ML-r²SCAN with HSE06's shift predicts that amorphous K0.49Mg0.39Zr0.12O0.88 (remark: a learned potential made the glass; this method failed a lab check) has an estimated Tauc gap of 4.00 eV.